{"compound": "La3YSb5", "space_group": "P63/mcm", "method": "ML-r2SCAN+rVV10", "abs. cross section per particle volume (small sphere in water, 400–700 nm) [μm²/μm³]": 12.6}
{"compound": "Sc2Cu2Ag", "space_group": "Cmmm", "method": "ML-r²SCAN", "abs. cross section per particle volume (small sphere in water, 400–700 nm) [μm²/μm³]": 25.9}
{"compound": "TaV₅Mo₄", "space_group": "No. 123", "method": "ML-r²SCAN", "abs. cross section per particle volume (small sphere in water, 400–700 nm) [μm²/μm³]": 10.3}
{"compound": "ZrAg₄Sn₆", "space_group": "No. 187", "method": "ML-r²SCAN", "abs. cross section per particle volume (small sphere in water, 400–700 nm) [μm²/μm³]": 11.0}
{"compound": "Ni5InGa4", "space_group": "Pnma", "method": "ML-r²SCAN", "abs. cross section per particle volume (small sphere in water, 400–700 nm) [μm²/μm³]": 21.0}
{"compound": "Mg2Zn17", "space_group": "R-3m", "method": "ML-r²SCAN", "abs. cross section per particle volume (small sphere in water, 400–700 nm) [μm²/μm³]": 5.80}
{"compound": "Ta₂Zn₆Bi₃Sb₃", "space_group": "No. 25", "method": "ML-r²SCAN", "abs. cross section per particle volume (small sphere in water, 400–700 nm) [μm²/μm³]": 9.8}
{"compound": "ScRuPO", "space_group": "No. 129", "method": "ML-r²SCAN", "abs. cross section per particle volume (small sphere in water, 400–700 nm) [μm²/μm³]": 12.1}
{"compound": "Pr₃Ru₁₁V₄", "space_group": "No. 191", "method": "ML-r²SCAN", "abs. cross section per particle volume (small sphere in water, 400–700 nm) [μm²/μm³]": 8.94}
{"compound": "V₃SnC", "space_group": "No. 215", "method": "ML-r²SCAN", "abs. cross section per particle volume (small sphere in water, 400–700 nm) [μm²/μm³]": 12.8}
{"compound": "VTiC", "space_group": "No. 12", "method": "ML-r²SCAN", "abs. cross section per particle volume (small sphere in water, 400–700 nm) [μm²/μm³]": 12.6}
{"compound": "Y2AuTe", "space_group": "Amm2", "method": "ML-r²SCAN", "abs. cross section per particle volume (small sphere in water, 400–700 nm) [μm²/μm³]": 20.8}